Values estimated by a neural network for possibly hypothetical materials.

Crystal, Space group, Case, Theory, Predicted Eg(surface) [eV]
Y3SbO7, No. 20, (011) facet, ML-r2SCAN, 3.32
ZnCu2MgBa2O6, No. 123, (103) facet, ML-r2SCAN, 0.10